Surrogate-model predictions

When In on Zr's site next to a vacancy of Hf in HfZrO4 in Pc (an ordered alloy) is calculated with ML-estimated HSE (remark: shallow levels aren't counted), the ε(2-/3-) − Ev is 1.95 eV.
We ran ML-HSE on a complex of scandium substituting for titanium and an interstitial potassium atom (Sc_Ti–K_i) in rutile TiO2 in #136 (remark: shallow levels aren't counted) and found that its ε(+/0) − Ev is 0.29 eV.
When Se on O's site next to a vacancy of Ga in β-Ga2O3 in C2/m is calculated with ML-HSE (remark: shallow levels aren't counted), the ε(5+/4+) − Ev is 1.09 eV.
We ran ML-HSE on interstitial Co next to interstitial N in α-Al2O3 in R-3c (remark: shallow levels aren't counted) and found that its ε(-/2-) − Ev is 7.51 eV.
When Mn on Ge's site next to interstitial C in rutile GeO2 in P42/mnm is calculated with ML-HSE (remark: shallow levels aren't counted), the ε(3+/+) − Ev is 1.58 eV.
When a complex of cadmium substituting for carbon and chlorine substituting for carbon (CdC–ClC) in 4H-SiC is calculated with ML-predicted HSE (remark: shallow levels aren't counted), the ε(2+/+) − Ev is 0.95 eV.
We ran ML-HSE on a complex of a substitutional palladium atom and a substitutional palladium atom (PdSi–PdSi) in Si (remark: shallow levels aren't counted) and found that its ε(0/-) − Ev is 0.88 eV.
We ran ML-predicted HSE on a complex of scandium substituting for hafnium and an interstitial vanadium atom in ferroelectric orthorhombic HfO2 (remark: shallow levels aren't counted) and found that its ε(0/-) − Ev is 4.44 eV.
When a complex of nitrogen substituting for phosphorus and an interstitial potassium atom (N_P–K_i) in GaP is calculated with estimated HSE (remark: shallow levels aren't counted), the ε(+/-) − Ev is 2.13 eV.
We ran surrogate HSE on Zn on W's site next to a vacancy of Se in 2H-WSe2 in P63/mmc (remark: shallow levels aren't counted) and found that its ε(-/2-) − Ev is 1.04 eV.
When a complex of iron substituting for tin and an oxygen vacancy (FeSn–VO) in rutile SnO2 is calculated with ML-predicted HSE (remark: shallow levels aren't counted), the ε(2+/+) − Ev is 2.48 eV.
When a complex of antimony substituting for copper and zinc substituting for copper (SbCu–ZnCu) in Cu2O in #224 is calculated with ML-HSE (remark: shallow levels aren't counted), the ε(+/0) − Ev is 1.6 eV.